Within ML-RPBE, the tetragonal Ca2 Cu1 O4 (001) surface in I41/amd is found to have a DFT-RPBE adsorption energy E_ads of O of 2.78 eV.
a PdCoO2/GaN(10-10) Schottky junction was studied in ML-DFT (r2SCAN), where its energy per unit interface area equals -0.45 J/m^2.
81HfO2·15PbO·4TiO2 glass was studied in ML-r²SCAN+rVV10 (remark: a learned potential made the glass), where its density equals 9.07 g/cc.
Within ML-DFT (r2SCAN), cubic Mn1 Np1 O6 Ra2 in Fm-3m is found to have an enthalpy of formation of -3.00 eV/atom.